Surrogate-model predictions for materials that may not exist (not simulated directly):

1. Cd2(CN2)F2 in C2/m: ML-r²SCAN+SOC conduction spin splitting 0.0 meV
2. K8Ga5H15 in Fd-3: ML-r²SCAN+SOC conduction spin splitting 0.0 meV
3. Sn2PdF8 in P212121: ML-r²SCAN+SOC conduction spin splitting 2.3 meV
4. IrSb2O6F2 in P-3: ML-r²SCAN+SOC conduction spin splitting 0.0 meV